Task: estimate the ML-PBEsol result for ZnFeB4 [P63/mmc].
Answer: formation energy per atom -0.06 eV per atom

Task: estimate the ML-r²SCAN result for dilute-limit Sr incorporation in Sn [No. 227].
Answer: solution energy E_sol (elemental solute reference) -0.03 eV

Task: estimate the ML-r²SCAN result for Mg2Ti3S8 [C2/m].
Answer: effective mass of electrons 0.87 m_e

Task: estimate the ML-r²SCAN result for LuO4Ta(11-1) [No. 13] (from the bulk band edges).
Answer: VBM depth below vacuum 7.65 eV

Q: What does ML-r²SCAN give for Nb6VW2(31-1) [No. 12]?
A: The specific surface energy is 2.54 J/m^2.

Task: estimate the ML-r²SCAN result for Ca2P2Zn [No. 72].
Answer: estimated E_gap 1.08 eV

Task: estimate the ML-r²SCAN result for Gd2Ge3NNi2O11Y [No. 82].
Answer: shear modulus of elasticity 68 GPa

Q: What does ML-r²SCAN give for MnTaTi3 [No. 12]?
A: The formation energy per atom is 0.01 eV per atom.